Y3Ge5–4H-SiC(0001) interface; ML-DFT-r2SCAN; interface energy: 1.6 J/m²
Zr3In–AlSb(001) interface; ML-DFT-r2SCAN; interface energy: 0.2 J/m²
NbC–Si(100) interface, with interfacial Al; ML-DFT-r2SCAN; interface energy: 1.0 J/m²
VP–Si(100) interface; ML-DFT-r2SCAN; interface energy: 1.7 J/m²
IrGa on GaAs(001); ML-DFT-r2SCAN; interface energy: 0.8 J/m²
V3B2 on CdTe(001); ML-DFT-r2SCAN; interface energy: 1.7 J/m²
HfW2–ZnSe(001) interface; ML-DFT-r2SCAN; interface energy: 0.7 J/m²
Ca–InP(110) interface; ML-DFT-r2SCAN; interface energy: -3.3 J/m²
VSi2 on c-BN(001); ML-DFT-r2SCAN; interface energy: 4.2 J/m²
Pt5Ga3 on β-Ga2O3(010); ML-DFT-r2SCAN; interface energy: 1.3 J/m²
Hf3Si2–InGaP2(110) interface; ML-DFT-r2SCAN; interface energy: 0.4 J/m²
ZrCu5–GaN(0001) interface; ML-DFT-r2SCAN; interface energy: 0.7 J/m²
La2Ni3–InP(100) interface; ML-DFT-r2SCAN; interface energy: -2.1 J/m²
YB12 on Ge(111); ML-DFT-r2SCAN; interface energy: 1.5 J/m²
ScNi2 on GaP(110); ML-DFT-r2SCAN; interface energy: 0.0 J/m²
Mo3Ge–SiGe(100) interface; ML-DFT-r2SCAN; interface energy: 1.3 J/m²